Estimated by a model fitted to DFT

Q: What does ML-estimated HSE06 give for a tin atom occupying a germanium site paired with substitutional zinc on the germanium sublattice in germanium?
A: The neutral binding energy is 0.1 eV.

Task: estimate the ML-HSE06 result for the Zn_Si-Zn_Si pair in Si2N2O (space group Cmc21).
Answer: binding energy (attraction positive) for Zn_Si(-1) + Zn_Si(-1) → Zn_Si–Zn_Si(-2) -0.02 eV

Q: What does ML-estimated HSE06 give for the Li interstitial and one C atom in an interstitial position on neighbouring sites in zinc-blende ZnS?
A: The binding energy with the Fermi level at the conduction band's bottom is 1.59 eV.

Q: What does surrogate HSE06 give for a nearest-neighbor pair of niobium substituting for hafnium and substitutional niobium on the hafnium sublattice in monoclinic HfO2?
A: The binding energy, neutral complex from neutral partners is 0.13 eV.

Q: What does estimated HSE06 give for Zn on C's site next to interstitial H in 3C-SiC (space group F-43m)?
A: The fixed-charge binding energy for Zn_C(-1) + H_i(+1) → Zn_C–H_i(0) is 1.88 eV.

Task: estimate the estimated HSE06 result for K at an interstitial site adjacent to the Cl-on-O substitution in monoclinic ZrO2.
Answer: energy lowering upon pairing, Cl_O(+3) + K_i(+1) → Cl_O–K_i(+4) -0.27 eV

Q: What does ML-HSE06 give for a nearest-neighbor pair of Mo replacing a Ga atom and Be in place of one Ga atom in wurtzite GaN?
A: The binding energy (attraction positive) for Be_Ga(-1) + Mo_Ga(0) → Be_Ga–Mo_Ga(-1) is 0.13 eV.

Task: estimate the ML-HSE06 result for Na in place of one Hf atom next to a vacant Hf site in Hf0.5Zr0.5O2 in hafnia's polar orthorhombic form, with Hf and Zr in alternate (001) planes.
Answer: binding energy of the pair in charge state -2 1.32 eV